Estimated by a model fitted to DFT

We ran ML-DFT-HSE06 on Mo on Ga's site next to Mo on Ga's site in beta-Ga2O3 (space group C2/m) and found that its E_bind (positive if bound) for Mo_{Ga}^0 + Mo_{Ga}^0 ⇌ (Mo_{Ga}–Mo_{Ga})^0 is 0.19 eV.

When a defect pair of F at an interstitial site and a Ti substitutional on Zn (F_{i}–Ti_{Zn}) in IGZO (InGaZnO4) (space group No. 10) (an ordered alloy) is calculated with ML-DFT-HSE06, the E_bind (positive if bound) for Ti_{Zn}^2+ + F_{i}^- ⇌ (Ti_{Zn}–F_{i})^+ is 0.95 eV.

When Mn on Si's site next to interstitial Cl in diamond cubic Si (space group Fd-3m) is calculated with estimated DFT-HSE06, the E_bind (positive if bound) for neutral pair from neutral constituents is 1.5 eV.

When a defect pair of a Cl substitutional on O and a Cl substitutional on O (Cl_{O}–Cl_{O}) in c-indium oxide is calculated with estimated DFT-HSE06, the E_bind (positive if bound) for neutral pair from neutral constituents is -0.29 eV.

We ran ML-predicted DFT-HSE06 on Nb on Hf's site next to interstitial Fe in monoclinic HfO2 (space group P21/c) and found that its E_bind (positive if bound) for neutral pair from neutral constituents is 0.33 eV.

When a defect pair of Cl at an interstitial site and a Fe substitutional on Al (Cl_{i}–Fe_{Al}) in alpha-alumina (space group No. 167) is calculated with ML-DFT-HSE06, the E_bind (positive if bound) for Fe_{Al}^0 + Cl_{i}^+ ⇌ (Fe_{Al}–Cl_{i})^+ is 0.58 eV.

When a defect pair of a Ga substitutional on N and a Br substitutional on N (Ga_{N}–Br_{N}) in aluminum nitride (AlN) is calculated with estimated DFT-HSE06, the E_bind (positive if bound) for Br_{N}^2+ + Ga_{N}^- ⇌ (Br_{N}–Ga_{N})^+ is 1.31 eV.

When a defect pair of an Y substitutional on B and a C substitutional on N (Y_{B}–C_{N}) in boron nitride (BN) (space group No. 216) is calculated with estimated DFT-HSE06, the E_bind (positive if bound) for C_{N}^+ + Y_{B}^+ ⇌ (C_{N}–Y_{B})^2+ is 1.57 eV.